Approximate values: calculated results with some random noise added.

Applied to interstitial hydrogen (Hᵢ) diffusion in rutile tin dioxide (q=+1), approximate DFT (r2SCAN) gives the 3D migration energy E_m (upper bound) as 1.7 eV.
System: Mn migration by the interstitial mechanism in TiO2 (I41/amd, anatase, charge +3, unpaired electrons: 4); functional: approximate hybrid DFT (HSE06); three-dimensional migration energy: 1.11 eV.
Result for a complex of a silicon-for-hafnium substitution and a nitrogen-for-oxygen substitution in monoclinic hafnia (#14), approximate hybrid DFT (HSE06) level, transition level ε(2+/-) measured down from the CBM: about 3.6 eV.
For Bi₂Te₂Se/HfNBr bilayer, the conduction band offset of the top layer with respect to the bottom layer at the approximate r2SCAN+rVV10 with HSE06 band edges level of theory is about -0.85 eV.
For the lowest energy found at a separation of 4.52 Å relative to the nearest-neighbor pair (charge state +1) of a complex of an oxygen vacancy defect and a gallium-for-titanium substitution in rutile titanium dioxide (#136) (remark: sensitive to the host's soft mode), approximate DFT (r2SCAN) yields about 0.3 eV.
